Surrogate-model predictions

formula; method; remark; work of separation W_sep [J/m²]
tetragonal Ta2Si(112)/orthorhombic NiSi(001) stack; ML-r²SCAN+rVV10; -; 4.49
rhombohedral CuInO2(01-12)/cubic CdS(110) stack; ML-r²SCAN+rVV10; -; 1.11
sulvanite-type Cu3TaTe4(100)/orthorhombic SiSe2(110) stack; ML-r²SCAN+rVV10; -; 0.34
Pmmn Cu3Al(100) on R-3m B6O(10-11); ML-r²SCAN+rVV10; this method failed a lab check: work of separation; 3.09
orthorhombic Rh2O3(100)/cubic CeO2(110) stack; ML-r²SCAN+rVV10; -; 1.8
Pb(001) on Pt-ended PtCoO2(0001) (delafossite structure); ML-r²SCAN+rVV10; this method has passed no lab check, and failed one on pairs that react; 3.39
trigonal TiS2(0001)/4H SiC(0001)A stack; ML-r²SCAN+rVV10; -; 2.12
Pm-3m SrHg(100) on I-42d CuAlTe2(001); ML-r²SCAN+rVV10; this method failed a lab check: work of separation; 1.44
TiSi2(010) (Cmcm)/hexagonal Ti3Se4(10-10) stack; ML-r²SCAN+rVV10; -; 2.01
cubic MgPd(100)/tetragonal YPO4(110) stack; ML-r²SCAN+rVV10; this method failed a lab check: work of separation; 0.99
tetragonal PaAs2(001)/Td-TaIrTe4(001) stack; ML-r²SCAN+rVV10; -; 0.57
hexagonal Be(0001)/orthorhombic FeB(210) stack; ML-r²SCAN+rVV10; -; 3.62
bcc Cr(100)/cubic PbSe(100) stack; ML-r²SCAN+rVV10; this method failed a lab check: work of separation; 2.09
orthorhombic LaRh(001)/cubic LaB6(111) stack; ML-r²SCAN+rVV10; -; 1.84
cubic ZrRh3(100)/tetragonal TaRu(101) stack; ML-r²SCAN+rVV10; -; 5.09
I41/amd Mo2N(100) on Pm-3m TmMg(110); ML-r²SCAN+rVV10; -; 3.04
P63/mmc V2AlC(0001) on P4/nmm PrOCl(001); ML-r²SCAN+rVV10; this method failed a lab check: work of separation; 0.95
Al(001) on a V2C(110) (ζ-Fe2N structure) substrate; ML-r²SCAN+rVV10; this method has passed no lab check, and failed one on pairs that react; 3.84
tetragonal CsAgO(101)/rhombohedral CrCl3(0001) stack; ML-r²SCAN+rVV10; -; 0.16
trigonal TiSe2(0001)/rhombohedral NaInSe2(01-12) stack; ML-r²SCAN+rVV10; this method failed a lab check: work of separation; 0.17
CaF2-type NiSi2(111)/body-centered tetragonal Pa(110) stack; ML-r²SCAN+rVV10; -; 3.32
Cr(110) on a LaOCl(001) (matlockite structure) substrate; ML-r²SCAN+rVV10; this method failed a lab check: a work of adhesion's change between two substrates; 0.74
cubic TiIr3(111)/cubic HfN(100) stack; ML-r²SCAN+rVV10; -; 3.62
cubic Laves phase PrMg2(110)/hexagonal Hf(0001) stack; ML-r²SCAN+rVV10; -; 2.63